# Values estimated by a neural network (not simulated directly)

| crystal | symmetry | theory | estimated band gap [eV] |
|---|---|---|---|
| Nb2Se9 | C2/c, No. 15 | ML-DD-r²SCANH with spin-orbit coupling | 1.58 |
| Ta2Fe3AlSb | R3m, No. 160 | ML-HSE06 hybrid DFT | 1.39 |
| Os4ZnGa6Si | P2, No. 3 | ML-HSE06 hybrid DFT | 1.02 |
| SZr2TiO8 | P2, No. 3 | ML-HSE06 hybrid DFT | 3.23 |
| CdP2O2F4 | C2/c, No. 15 | ML-HSE06 hybrid DFT | 5.02 |
| CrMoO4Cl | C2/m, No. 12 | ML-HSE06 hybrid DFT | 3.62 |
| TaFe3Cu3As2O15 | C222_1, No. 20 | ML-HSE06 hybrid DFT | 3.03 |
| CsScAg2I3Br3 | P-1 | ML-HSE06 hybrid DFT | 3.11 |
| silver tantalate | Pbcm, No. 57 | ML-HSE06 hybrid DFT | 3.34 |
| technetium tetrabromide | C2/m, No. 12 | ML-HSE06 hybrid DFT | 2.08 |
| YGaS3 | P2_12_12_1, No. 19 | ML-HSE06 hybrid DFT | 3.07 |
| Cu3Zn17O20 | Pmm2 | ML-HSE06 hybrid DFT | 2.33 |
| Ba3TlAgAs3F25 | R3m | ML-HSE06 hybrid DFT | 3.28 |
| MnSnSi | P4/mmm, No. 123 | ML-DD-r²SCANH | 0.15 |
| SnTe4S4 | I-4, No. 82 | ML-DD-r²SCANH with spin-orbit coupling | 1.04 |
| beta-manganese orthogermanate | - | ML-HSE06 hybrid DFT | 1.89 |